Read every value below as a machine-learned estimate of what the stated method would give, not as a calculation or measurement. Some random noise has been added.

Using ML-estimated HSE06, we find that the neutral-state binding energy for Mn at an interstitial site directly beside Nb occupying one Si site in SiGe, ordered as zinc blende (the real alloy is random) is 1.7 eV.
The ML-estimated HSE06 result for the binding energy (energy released when two neutral defects form a neutral pair) of an interstitial Sc atom adjacent to a single Nb interstitial in AlN is 1.39 eV.
Within the ML-estimated HSE06 approximation, the pairwise binding energy for Bi substituting for Ge next to one Na atom in an interstitial position in Ge (remark: all defects neutral) takes the value 0.2 eV.
The ML-estimated r2SCAN data give the work of separation for the interface between Co(0001) and zircon-type ScPO4(100) containing an amount of C equivalent to 0.64 ML (remark: not checked against measurements) as 0.0 J/m2.
Within the ML-estimated HSE06 approximation, the pairing energy (isolated neutral defects minus neutral pair, positive if bound) for Cd at a site normally held by Zn adjacent to As substituting for O in wurtzite ZnO takes the value 0.29 eV.
The ML-estimated r2SCAN prediction for the segregation energy (energy change on moving the dopant from inside the semiconductor to its most stable interface site) of an interface between amorphous Ba0.8La0.2O1.1 and Si(001) containing Pd at an interstitial site (remark: an idealized interface; a learned potential made the glass) is -0.17 eV.
